None of the values below was calculated or measured; each is a machine-learned estimate of what the named method would yield. Some random noise has been added.

When the In(101)/wurtzite-type ZnO(11-20) junction incorporating 3.4e14 Cl atoms per square centimetre (remark: this method failed a lab check: a work of adhesion's change between two substrates) is treated with ML-r2SCAN+rVV10, the impurity-modified work of separation is about 0.8 J/m2.
The value we adopt for the ML-r2SCAN+rVV10 work of separation (relaxed, with the impurity staying on whichever surface gives the lower energy) of Pb(001) on TaN-ended TaN(11-21) (ε-TaN structure) with C at a coverage of 3/4 ML trapped beneath the film (remark: this method has passed no lab check, and failed one on pairs that react) is 1.4 J/m².
Q: What is the ML-r2SCAN+rVV10 work of adhesion (energy per area to part the interface into relaxed surfaces, leaving the impurity where the energy is lower) for the CuAu(101)/YB6(111) (calcium hexaboride structure) junction incorporating Zr at 0.39 monolayer coverage (remark: this method has passed no lab check, and failed one on pairs that react)? A: about 2.8 J/m2.
The ML-r2SCAN+rVV10 number for the relaxed film-substrate work of separation of the Bi(0001)/Mo-ended rhombohedral MoB2-type MoB2(0001) stack with N at a dose of 1.3e15 cm^-2 between the layers (remark: this method has passed no lab check, and failed one on pairs that react) is about 0.43 J/m².
Entry for the Mg(0001)/MgO(001) (rock salt structure) stack with 8.3 Zr atoms per square nanometre between the layers (remark: not checked against measurements): ML-r2SCAN relaxed work of separation (impurity left on the energetically preferred surface) = about 1.22 J/m².
The work of separation that ML-r2SCAN assigns to the RuAl(110)/β-gallia-type Al2O3(100) junction incorporating an amount of H equivalent to 0.38 ML (remark: not checked against measurements) is 0.0 J/m².
Turning to V(110) in contact with fluorite-type NiSi2(110) across an interface containing 3.7 atoms of Mn per square nanometre (remark: this method has passed no lab check, and failed one on pairs that react), the ML-r2SCAN+rVV10 relaxed interfacial work of separation amounts to 4.3 J/m2.
With exchange and correlation described by ML-r2SCAN, the relaxed separation work for the Pd(001)/Pd-ended PdCoO2(0001) (delafossite structure) interface with H at a coverage of 2/3 ML (remark: not checked against measurements) is 2.92 J/m².
This section concerns NiAl(110) on W5Si3-type Mo5Si3(101) with F impurities at 5.8e14 cm⁻² between them (remark: this method has passed no lab check, and failed one on pairs that react), whose interfacial work of separation (both surfaces relaxed, impurity retained by the one that binds it more strongly) in ML-r2SCAN+rVV10 is about 1.26 J/m2.
If you need the relaxed adhesion energy (work per area to split the interface, minimized over which surface keeps the impurity) for the Li(110)/ZnO(10-10) (wurtzite structure) interface after the addition of 9.0 Cr atoms per square nanometre (remark: not checked against measurements), ML-r2SCAN gives about 1.6 J/m2.
Estimated relaxed separation energy per unit area for the Au(111)/rock salt-type NaF(001) boundary decorated with 11.5 atoms of Ti per square nanometre (remark: not checked against measurements) (ML-r2SCAN): about 0.9 J/m².
Method: ML-r2SCAN+rVV10; property: interfacial work of separation (both surfaces relaxed, impurity retained by the one that binds it more strongly); structure: the Cu3Au(111)/Al-ended 211 MAX-type Ti2AlN(0001) junction incorporating 2.0e14 atoms/cm² of B (remark: this method has passed no lab check, and failed one on pairs that react); value: 3.17 J/m2.
For the Au(001)/B-ended NbB2(0001) (aluminium diboride structure) interface after the addition of 6.0e14 atoms/cm² of B (remark: this method has passed no lab check, and failed one on pairs that react), the relaxed interfacial work of separation expected from ML-r2SCAN+rVV10 is about 2.44 J/m2.
Property: work of separation (relaxed, with the impurity staying on whichever surface gives the lower energy); system: the Na(110)/rock salt-type BaO(001) interface with 7.4 C atoms per square nanometre (remark: not checked against measurements); ML-r2SCAN value: about 0.2 J/m².
Entry for Na(110) in contact with polar orthorhombic hafnia-type ZrO2(210) across an interface containing 8.6e14 atoms/cm² of H (remark: not checked against measurements): ML-r2SCAN film-substrate work of separation (including relaxation, with the impurity remaining on the surface where it is more stable) = about 1.4 J/m².
Going by ML-r2SCAN+rVV10, the interfacial work of separation for the interface between Al3Sc(111) and rutile-type MgF2(110) containing a sheet density of 9.3e14 S atoms per cm² (remark: this method failed a lab check: a work of adhesion's change between two substrates) should be 0.6 J/m2.
